Surrogate-model predictions

| Crystal | Functional | Remark | Work of separation [J/m²] |
|---|---|---|---|
| P6₃mc MoN (112̄0) covered by Cmcm CaAg (001) | estimated r²SCAN+rVV10 | - | 2.12 |
| I4/mcm AgAuF₄ (101) covered by Pbcn V₂C (010) | estimated r²SCAN+rVV10 | this method failed a lab check: work of separation | 3.95 |
| R3̄m Ca₂PI (101̄4) covered by Fm3̄m YB₁₂ (110) | estimated r²SCAN+rVV10 | this method failed a lab check: work of separation | 1.5 |
| Pm3̄m Ca₃SnO (100) covered by Fm3̄m Rh (111) | estimated r²SCAN+rVV10 | this method failed a lab check: work of separation | 1.5 |